# Learned estimates of DFT results for materials that may not exist (not calculations)

Q: What does ML-r2SCAN give for PbPtS2 (space group Pmna)?
A: The average phonon frequency is 181 cm-1.

Q: What does ML-r2SCAN give for Cu2BeO4 (space group R3m)?
A: The average phonon frequency is 419 cm-1.

Task: estimate the ML-r2SCAN+rVV10 result for KTbS2 (space group R-3m).
Answer: average phonon frequency 172 cm-1

Task: estimate the ML-r2SCAN+rVV10 result for Mo3W2Se4S9 (space group P1).
Answer: average phonon frequency 255 cm-1

Q: What does ML-r2SCAN give for scandium monoselenide (space group Fm-3m)?
A: The average phonon frequency is 151 cm-1.

Task: estimate the ML-r2SCAN+rVV10 result for Ba4Ni6W5S20 (space group C2/m).
Answer: average phonon frequency 218 cm-1

Q: What does ML-r2SCAN+U give for Ba2ZnB6O12 (space group R-3)?
A: The average phonon frequency is 578 cm-1.

Q: What does ML-r2SCAN give for Ba6InGe2OsO14 (space group P2/c)?
A: The average phonon frequency is 290 cm-1.

Task: estimate the ML-r2SCAN result for LiNd2OsO6 (space group P21/c).
Answer: average phonon frequency 333 cm-1

Task: estimate the ML-r2SCAN result for CoRu7Si8 (space group P-1).
Answer: average phonon frequency 262 cm-1

Task: estimate the ML-r2SCAN+rVV10 result for Mn2Tl5Cd3Cl15 (space group P21).
Answer: average phonon frequency 120 cm-1

Task: estimate the ML-r2SCAN result for InMo2O7F (space group Amm2).
Answer: average phonon frequency 382 cm-1

Q: What does ML-r2SCAN give for dichromium trisulfide (space group P21)?
A: The average phonon frequency is 255 cm-1.

Task: estimate the ML-r2SCAN result for Ta2Pd3O8 (space group Pbam).
Answer: average phonon frequency 364 cm-1

Q: What does ML-r2SCAN+rVV10 give for CdSrMnS3 (space group Pnma)?
A: The average phonon frequency is 174 cm-1.

Task: estimate the ML-r2SCAN result for BaIr(AsO4)2 (space group P-3).
Answer: average phonon frequency 378 cm-1